U₃Ru₅Ac₄O₂₄ (space group No. 1) by ML-r2SCAN meta-GGA → bulk elastic modulus 145 GPa
glassy 35.1Nb₂O₅·35.1TeO₂·29.7SiO₂ by ML-r2SCAN with HSE06's shift (remark: a learned potential made the glass; this method failed a lab check) → predicted Tauc gap 3.97 eV
Cu3Sn (space group I-4), Cu and Sn on each other's sites, charge: 0 by ML-r2SCAN meta-GGA → ΔE for site exchange of a nearby atom pair 1.11 eV
AuBS₂ (space group No. 49) by ML-r2SCAN+rVV10 → hole eff. mass 0.57 m₀